SrPt2Zn3 (space group No. 191) | ML-r²SCAN | interband ε_2 at 1.25 eV 20.5
Ba3Mg2Ga9 (space group No. 1) | ML-r²SCAN | interband ε_2 at 1.25 eV 29.6
CaCoAs2 (space group P4/nmm) | ML-r²SCAN | interband ε_2 at 1.25 eV 15.2
CoPdAu2 (space group No. 119) | ML-r²SCAN | interband ε_2 at 1.25 eV 30.9
In5C2Bi5 (space group No. 12) | ML-r²SCAN+rVV10 | interband ε_2 at 1.25 eV 42.2
CaAu2Sb2 (space group No. 129) | ML-r²SCAN+rVV10 | interband ε_2 at 1.25 eV 15.2
Co2NiPt4Cu2 (space group No. 164) | ML-r²SCAN | interband ε_2 at 1.25 eV 35.4
Sc2CuSi (space group No. 26) | ML-r²SCAN | interband ε_2 at 1.25 eV 26.3
CaTlCo5As4 (space group No. 108) | ML-r²SCAN | interband ε_2 at 1.25 eV 25.3
PdNiPt2 (space group Pmmn) | ML-r²SCAN | interband ε_2 at 1.25 eV 43.0
Ba2Al2Pt11O6 (space group No. 12) | ML-r²SCAN+rVV10 | interband ε_2 at 1.25 eV 17.9
MgNb6CrSi6Ru5 (space group No. 43) | ML-r²SCAN | interband ε_2 at 1.25 eV 33.1